About these data: all values are estimated by a machine-learned model of the named method and are neither calculated nor measured. Some random noise has been added.

For the 1NN complex of an interstitial Pd atom with Sc at an interstitial site in silicon, we find the ML-estimated HSE06 complex binding energy (sum of the two neutral formation energies minus that of the neutral pair) to be 1.79 eV.
For reference, the ML-estimated HSE06 pair stabilization energy (energy saved by combining two neutral defects into a neutral complex) for the O-on-Se substitution and H occupying one Se site side by side in monolayer MoSe2 is 0.4 eV.
The ML-estimated r2SCAN data give the relaxed work of separation (impurity left on the energetically preferred surface) for Sc(0001) bonded to CrB-type VB(101) with B at 3.0 atoms per nm² in between (remark: not checked against measurements) as about 3.9 J/m2.
Turning to a defect pair in silicon with substitutional Au on the Si site next to a single Li interstitial (remark: all defects neutral), the ML-estimated HSE06 binding energy amounts to 1.6 eV.
What does ML-estimated r2SCAN give for the dopant segregation energy (best interface site relative to the semiconductor interior, negative if the interface is preferred) of substitutional Mg at the interface between Yb3Ge5 and Si(111) (remark: an idealized interface)? -1.8 eV.
In ML-estimated HSE06, the binding energy (drop in energy from two distant neutral defects to one neutral pair) associated with the Hf-on-Sn substitution as a nearest neighbour of an interstitial H atom in rutile SnO2 is 0.9 eV.
Turning to substitutional F on the O site next to As occupying one Hf site in polar orthorhombic HfO2 (remark: all defects neutral), the ML-estimated HSE06 defect-pair binding energy amounts to 1.89 eV.
ML-estimated r2SCAN predicts the segregation energy per atom (most stable interface position minus a position inside the semiconductor) for substitutional B on the Si site at the plane of contact between Mo3Ga and Si(110) (remark: an idealized interface) to be -1.1 eV.
Going by ML-estimated HSE06, the complex binding energy (sum of the two neutral formation energies minus that of the neutral pair) for the nearest-neighbour pair of O occupying one Ge site and Cu at a site normally held by Si in SiGe (F-43m) should be 1.8 eV.
Modelling an interface holding 5.5 atoms of S per square nanometre between V(110) and HfC(110) (rock salt structure) (remark: not checked against measurements) with ML-estimated r2SCAN, one finds that the interfacial work of separation is about 3.5 J/m2.
